A fitted model's guesses for possibly hypothetical materials (not simulated directly):

ML-r2SCAN+rVV10 shifted to the HSE06 gap gives Rb2NaLi3As2 in Pm, no. 6 a direct absorption coefficient at 589 nm of 6.0 per μm.

ML-r2SCAN shifted to the HSE06 gap gives BaCd(SeO4)2 in C2/m a direct absorption coefficient at 589 nm of 0.0 per μm.

ML-r2SCAN shifted to the HSE06 gap gives Cu6IO8Br in Fm-3m, no. 225 a direct absorption coefficient at 589 nm of 0.0 per μm.

ML-r2SCAN+rVV10 shifted to the HSE06 gap predicts that TbSeAt in Pmmn has a direct absorption coefficient at 589 nm of 0.0 per μm.

ML-r2SCAN shifted to the HSE06 gap predicts that La2Se4O11 in C2/c has a direct absorption coefficient at 589 nm of 0.0 per μm.

ML-r2SCAN+rVV10 shifted to the HSE06 gap gives RbSnPS4 in P2_1/m, no. 11 a direct absorption coefficient at 589 nm of 0.0 per μm.

ML-r2SCAN+rVV10 shifted to the HSE06 gap gives K2PdBr6 in Fm-3m a direct absorption coefficient at 589 nm of 10.9 per μm.

ML-r2SCAN+rVV10 shifted to the HSE06 gap predicts that C16H13BrFN3O2Te in P-1, no. 2 has a direct absorption coefficient at 589 nm of 0.0 per μm.

ML-r2SCAN+U shifted to the HSE06 gap gives LiCoBr4 in P-4m2 a direct absorption coefficient at 589 nm of 4.3 per μm.

ML-r2SCAN+rVV10 shifted to the HSE06 gap predicts that In3GaSb4 in P-43m, no. 215 has a direct absorption coefficient at 589 nm of 27.9 per μm.

ML-r2SCAN+U shifted to the HSE06 gap predicts that LiAlO2 in C2/c has a direct absorption coefficient at 589 nm of 0.0 per μm.

ML-r2SCAN shifted to the HSE06 gap predicts that Ag2MnGeTe2S2 in Fmm2 has a direct absorption coefficient at 589 nm of 12.1 per μm.

ML-r2SCAN+rVV10 shifted to the HSE06 gap predicts that Fr2RbLuCl6 in Fm-3m, no. 225 has a direct absorption coefficient at 589 nm of 0.0 per μm.

ML-r2SCAN shifted to the HSE06 gap gives Na2Ti2Sn2O9 in Pmc2_1, no. 26 a direct absorption coefficient at 589 nm of 0.0 per μm.

ML-r2SCAN shifted to the HSE06 gap gives Bi2O3(TeO4) in P1 a direct absorption coefficient at 589 nm of 4.2 per μm.

ML-r2SCAN+U shifted to the HSE06 gap predicts that V2CoGe3W6O24 in C2/m, no. 12 has a direct absorption coefficient at 589 nm of 6.9 per μm.